Estimates for ideal, clean interfaces

We ran ML-r2SCAN+rVV10 on Cmcm HfGe2(010) on P63/mmc WB2(0001) and found that its work of separation is 4.55 J m-2.
We ran ML-r2SCAN+rVV10 on Pm-3n Mo3Ge(111)/P4/mmm FePt(101) and found that its work of separation is 3.73 J m-2.
We ran ML-r2SCAN+rVV10 on Fm-3m Pt(111) on P63mc CdSe(11-20) (remark: this method failed a lab check: work of separation) and found that its work of separation is 1.66 J m-2.
When Pm-3m TbMg(100)/Pna21 ZnGeN2(010) is calculated with ML-r2SCAN+rVV10 (remark: this method failed a lab check: work of separation), the work of separation is 3.69 J m-2.
We ran ML-r2SCAN+rVV10 on Fd-3m LaRu2(110)/Pnma Pd3B(001) and found that its work of separation is 3.38 J m-2.
When P63/mmc YCuO2(11-22)/P4/nmm LaOBr(001) is calculated with ML-r2SCAN+rVV10, the work of separation is 0.66 J m-2.
We ran ML-r2SCAN+rVV10 on Fm-3m ScSe(100)/Pm-3m NiAl(110) and found that its work of separation is 1.53 J m-2.
We ran ML-r2SCAN+rVV10 on Fd-3m ZnAl2O4(110)/Pnma LaLuO3(001) and found that its work of separation is 2.59 J m-2.
We ran ML-r2SCAN+rVV10 on P63mc AlN(10-10)/P-3m1 Pr2O3(0001) and found that its work of separation is 2.01 J m-2.
When Pm-3m LuMg(110)/P6/mmm CoSn(20-21) is calculated with ML-r2SCAN+rVV10, the work of separation is 2.71 J m-2.
When P6/mmm TaB2(0001)/Cmcm TaB(010) is calculated with ML-r2SCAN+rVV10, the work of separation is 6.25 J m-2.
When P4/mmm BaNb4O6(100) on P-6m2 TaN(10-10) is calculated with ML-r2SCAN+rVV10, the work of separation is 3.64 J m-2.
We ran ML-r2SCAN+rVV10 on P63/mmc AlTi4N3(0001)/P42/nmc HfO2(100) (remark: this method failed a lab check: work of separation) and found that its work of separation is 2.55 J m-2.
We ran ML-r2SCAN+rVV10 on R-3m Sb(0001)/P63/mmc Pt2B(10-10) and found that its work of separation is 1.24 J m-2.
When Fm-3m LaSb(100)/P42/mnm V8N(100) is calculated with ML-r2SCAN+rVV10, the work of separation is 2.44 J m-2.
When Fm-3m Cu(110)/I-42d CaGeN2(110) is calculated with ML-r2SCAN+rVV10 (remark: this method failed a lab check: work of separation), the work of separation is 1.97 J m-2.